Predictions of a model fitted to DFT for materials that may not exist (not first-principles results)

C4H18CaCl2O8 in C2/c was studied in ML-r²SCAN, where its shear modulus μ equals 9 GPa.
triclinic intermetallic Ta2AlCr in P1, #1 was studied in ML-PBEsol, where its shear modulus μ equals 72 GPa.